## Sr3Ag2Sn4 [C2/m]
ML-r2SCAN results
lowest plasmon: 11 eV

## NdPt₂(110)/CdCl₂(0001) Schottky contact
ML-r²SCAN+rVV10 with HSE06 band edges results
remark: this method failed a lab check; 4f levels left out
hole barrier: 4.5 eV

## C₁₁H₁₅GeO₅ [P1̄]
ML-r²SCAN+rVV10 shifted to the HSE06 gap results
birefringence at long wavelengths: 0.3

## L21 InCu₂Tb
ML-r2SCAN results
permittivity at 633 nm (ε1): 1